Estimates for ideal, clean interfaces

Q: What does ML-estimated r2SCAN+rVV10 give for α-Ga(100)/tetragonal TiAl3(001)?
A: The interface separation energy is 2.94 J/m².

Task: estimate the ML-estimated r2SCAN+rVV10 result for tetragonal Ba2Nb5O9(001)/orthorhombic Sr3Sn2O7(100) (remark: this method failed a lab check: work of separation).
Answer: interface separation energy 2.42 J/m²

Q: What does ML-estimated r2SCAN+rVV10 give for cubic Nb3Sn(110)/cubic ZnS(100) (remark: this method failed a lab check: work of separation)?
A: The interface separation energy is 2.84 J/m².

Q: What does ML-estimated r2SCAN+rVV10 give for tetragonal Ga2Te5(121)/tetragonal Nd2O2Te(103)?
A: The interface separation energy is 0.68 J/m².

Q: What does ML-estimated r2SCAN+rVV10 give for rhombohedral Sb(01-15)/rhombohedral GeSb2Te4(0001) (remark: this method failed a lab check: work of separation)?
A: The interface separation energy is 0.24 J/m².

Task: estimate the ML-estimated r2SCAN+rVV10 result for P63/mmc Pr(0001) on I-42d CuAlS2(110) (remark: this method failed a lab check: work of separation).
Answer: interface separation energy 1.82 J/m²

Q: What does ML-estimated r2SCAN+rVV10 give for tetragonal Cu2ZnGeS4(110)/cubic CdS(110)?
A: The interface separation energy is 0.7 J/m².

Task: estimate the ML-estimated r2SCAN+rVV10 result for orthorhombic Ag2BaSnS4(100)/orthorhombic MoO3(100).
Answer: interface separation energy 0.31 J/m²

Task: estimate the ML-estimated r2SCAN+rVV10 result for orthorhombic CoB(110)/MAX-phase Zr2InN(0001).
Answer: interface separation energy 5.4 J/m²

Q: What does ML-estimated r2SCAN+rVV10 give for tetragonal SrGa4(112)/cubic HfPdSn(100) (remark: this method failed a lab check: work of separation)?
A: The interface separation energy is 2.22 J/m².

Task: estimate the ML-estimated r2SCAN+rVV10 result for cubic PbS(100)/cubic SrTiO3(110).
Answer: interface separation energy 0.68 J/m²

Q: What does ML-estimated r2SCAN+rVV10 give for B2 TmTl(111)/orthorhombic AlInN2(100) [wurtzite (11-20)] (remark: this method failed a lab check: work of separation)?
A: The interface separation energy is 2.46 J/m².

Task: estimate the ML-estimated r2SCAN+rVV10 result for P63/mmc Nb2GaC(10-10) on Pnma SnS(100) (remark: this method failed a lab check: work of separation).
Answer: interface separation energy 0.9 J/m²

Q: What does ML-estimated r2SCAN+rVV10 give for cubic RuAl(111)/zircon-type YVO4(100) (remark: this method failed a lab check: work of separation)?
A: The interface separation energy is 1.38 J/m².

Task: estimate the ML-estimated r2SCAN+rVV10 result for P4/nmm LaSF(001) on Pm-3m SrTiO3(100).
Answer: interface separation energy 0.87 J/m²

Q: What does ML-estimated r2SCAN+rVV10 give for Fm-3m HoTe(100) on F-43m GaP(100) (remark: this method failed a lab check: work of separation)?
A: The interface separation energy is 1.18 J/m².